Estimates for ideal, clean interfaces

Calculations on Ba2BiSbO6(01-12) on a Ba2PdF6(100) substrate with ML-predicted r2SCAN+rVV10 yield an ideal work of separation (W_sep) of 1.01 J/m².
With ML-predicted r2SCAN+rVV10, we obtain for CuAl2(101) on a TaO2(101) substrate an ideal work of separation (W_sep) of 1.69 J/m².